Estimated by a model fitted to DFT

compound & method & remark & work of separation [J/m²] \\
\hline
tetragonal Pd$_{4}$Se (110) on top of orthorhombic IrGe (011) & ML-predicted r2SCAN+rVV10 & - & 3.2 \\
CsCl-type ThTe (110) on top of orthorhombic V$_{6}$Si$_{5}$ (110) & ML-predicted r2SCAN+rVV10 & - & 2.2 \\
pyrite-type PdSb$_{2}$ (111) on top of rhombohedral RbLaSe$_{2}$ (0001) & ML-predicted r2SCAN+rVV10 & this method failed a lab check: work of separation & 0.3 \\
ferroelectric orthorhombic ZrO$_{2}$ (100) on top of tetragonal LiOH (001) & ML-predicted r2SCAN+rVV10 & - & 1 \\
orthorhombic BaI$_{2}$ (001) on top of rhombohedral InSe (0001) & ML-predicted r2SCAN+rVV10 & - & 0.2 \\
cubic GaP (110) on top of hexagonal CrSi$_{2}$ (10$\bar{1}$0) & ML-predicted r2SCAN+rVV10 & - & 1.8 \\
hexagonal MgTe (10$\bar{1}$0) on top of rhombohedral BaSiF$_{6}$ (10$\bar{1}$0) & ML-predicted r2SCAN+rVV10 & - & 0.4 \\
Cmcm ScSi(010) on P-6m2 ZrTe(10-11) & ML-predicted r2SCAN+rVV10 & - & 2.1 \\
rhombohedral MgPdF$_{6}$ (0001) on top of palmierite-type Ba$_{3}$P$_{2}$O$_{8}$ (0001) & ML-predicted r2SCAN+rVV10 & - & 0.8 \\
tetragonal K$_{2}$HgO$_{2}$ (001) on top of tetragonal LaCuOSe (102) & ML-predicted r2SCAN+rVV10 & - & 0.6 \\
tetragonal Hf$_{2}$Ge (112) on top of trigonal Ti$_{3}$O (0001) & ML-predicted r2SCAN+rVV10 & - & 4.2 \\
P4/mmm Ba2Nb5O9(001) on P-3m1 Ta2C(01-11) & ML-predicted r2SCAN+rVV10 & - & 2.2 \\
R-3m PtTe(0001) on P63/mcm Hf5Si3(0001) & ML-predicted r2SCAN+rVV10 & - & 2.2 \\
orthorhombic Rb$_{2}$P$_{3}$ (001) on top of tetragonal HgCdTe$_{2}$ (001) [zincblende (100)] & ML-predicted r2SCAN+rVV10 & - & 0.4 \\
cubic LaNi$_{2}$ (100) on top of pyrochlore Bi$_{2}$Ir$_{2}$O$_{7}$ (111) & ML-predicted r2SCAN+rVV10 & - & 3.4 \\
R-3m PtTe(0001) on P63/mmc NiAs(10-10) & ML-predicted r2SCAN+rVV10 & - & 0.7 \\
HfO$_{2}$ (010) (Pbca) on top of orthorhombic GdAlO$_{3}$ (100) & ML-predicted r2SCAN+rVV10 & - & 3 \\
I4/m Nb5Se4(110) on Fm-3m RbBr(100) & ML-predicted r2SCAN+rVV10 & this method failed a lab check: work of separation & 0.3 \\
Ag (111) in contact with AlF$_{3}$ (11$\bar{2}$0) (rhombohedral trifluoride type) & ML-predicted r2SCAN+rVV10 & this method failed a lab check: a work of adhesion's change between two substrates & 0.3 \\
cubic Cu$_{3}$TaSe$_{4}$ (110) on top of rhombohedral KNdTe$_{2}$ (10$\bar{1}$4) & ML-predicted r2SCAN+rVV10 & - & 0.6 \\
β′-NbRu (111) on top of hexagonal Hf$_{2}$S (0001) & ML-predicted r2SCAN+rVV10 & - & 4.7 \\
cubic LaNi$_{2}$ (110) on top of cubic ScAl$_{3}$ (111) & ML-predicted r2SCAN+rVV10 & - & 2.9 \\
fcc Pb (111) on top of cubic BAs (111)A & ML-predicted r2SCAN+rVV10 & this method failed a lab check: work of separation & 1.3 \\
β′-NbRu (110) on top of tetragonal Hf$_{2}$Si (101) & ML-predicted r2SCAN+rVV10 & - & 4.7 \\